Be$_{10}$Fe$_7$Co$_6$Pd$_3$ (space group R3m) by ML-r²SCAN → cohesive energy 4.49 eV/atom
PbYSbO$_6$ (space group P-3) by ML-r²SCAN → cohesive energy 4.98 eV/atom
LuPtF$_7$ (space group P2$_1$/c) by ML-r²SCAN → cohesive energy 4.59 eV/atom
Gd$_6$BiO$_{12}$ (space group R-3) by ML-r²SCAN → cohesive energy 6.31 eV/atom
FeRh2InC (space group P4/mmm) by ML-r²SCAN → cohesive energy 5.22 eV/atom
Y3Mg2Ir3Ba (space group Amm2) by ML-r²SCAN → cohesive energy 4.98 eV/atom
Cs$_4$CeO$_4$ (space group C2/m) by ML-r²SCAN+rVV10 → cohesive energy 4.24 eV/atom
BaSiO$_2$S (space group Cmcm) by ML-r²SCAN → cohesive energy 5.79 eV/atom